Crystal, Space group, Functional, Remark, Result
RuMoNb3, "I4mm, tetragonal", ML-r²SCAN+rVV10, -, plasma frequency 5.23 eV
ScCo5, P6/mmm, ML-r2SCAN, -, predicted band gap 0.00 eV
junction between InAsSb (25% Sb) and In0.25Al0.75As0.3125Sb0.6875 (substrate: GaSb(001)), -, ML-HSE06 with spin–orbit coupling, this method failed a lab check, hole barrier from the first layer into the second 0.11 eV
"In3Pt gate on Al2O3, with 7 interfacial O atoms per nm²", -, ML-r2SCAN, a learned potential made the glass, unrelaxed work of separation 2.54 J/m²